Calculated results with some random noise added

| formula | space group | case | functional | remark | result |
|---|---|---|---|---|---|
| wurtzite GaN | P63mc | Sn_Ga substitutional defect and a single Cd atom replacing Ga side by side | approximate HSE06 | - | complex binding energy with E_F at the valence band's top -0.08 eV |
| α-Al2O3 | R-3c | La on Al's site next to a vacancy of Al | approximate HSE06 | La_Al–v_Al(-3) may not be converged; La_Al–v_Al can rearrange into a lower defect; v_Al can rearrange into a lower defect | binding energy (positive if they attract) (La_Al(0) + v_Al(-3) → La_Al–v_Al(-3)) 1.35 eV |
| zinc-blende SiGe | - | tin replacing a germanium atom next to a vacancy on the silicon site, an ordered alloy | approximate HSE06 | Sn_Ge(0) can rearrange into a lower defect | binding energy of the -1 complex 0.79 eV |
| monoclinic HfO2 | P21/c | first-neighbour pair formed by one Ta atom in place of a host Hf atom and C substituting for O | approximate HSE06 | C_O–Ta_Hf(+7) may not be converged; the host may rearrange around C_O(+6); C_O(+6) may not be converged | binding energy (positive if they attract) (C_O(+6) + Ta_Hf(+1) → C_O–Ta_Hf(+7)) -2.24 eV |
| diamond cubic Si | Fd-3m | Al_Si-Na_i pair | approximate HSE06 | - | pair binding energy for a Fermi level at mid-gap 0.87 eV |
| bixbyite In2O3 | - | nearest-neighbor pair of an extra, interstitial O atom and a Si atom occupying an In site | approximate HSE06 | - | binding energy (positive if they attract) (Fermi level at the conduction band's bottom) 1.43 eV |
| In0.5Ga0.5As, with In and Ga in alternate (001) planes (the real alloy is mostly random) | - | complex of Sn at an In site and Sn at an In site | approximate HSE06 | Sn_In–Sn_In(+2) can rearrange into a lower defect | binding energy of the complex formed via Sn_In(+1) + Sn_In(+1) → Sn_In–Sn_In(+2) -0.19 eV |
| bulk 2H-WSe2 | - | complex of substitutional chlorine on the selenium sublattice and the selenium vacancy | approximate HSE06 | - | defect-pair binding energy for Cl_Se(0) + v_Se(-1) → Cl_Se–v_Se(-1) 0.56 eV |
| rock-salt MgO | - | 1NN complex of a vacancy left by a missing O atom with the V_O defect | approximate HSE06 | - | complex binding energy for total charge +4 -1.31 eV |
| InGaZnO4 | P2/m | nearest-neighbor pair of substitutional Li on the Zn sublattice and Ga at a Zn site, an ordered alloy | approximate HSE06 | - | binding energy associated with Ga_Zn(+1) + Li_Zn(0) → Ga_Zn–Li_Zn(+1) 0.08 eV |
| zinc-blende GaAs | F-43m | Te on As's site next to interstitial H | approximate HSE06 | - | binding energy (positive if they attract) (between neutral defects) 1.7 eV |
| 3C-GaP | - | Mg on Ga's site next to S on P's site | approximate HSE06 | - | complex binding energy with E_F at mid-gap 1.03 eV |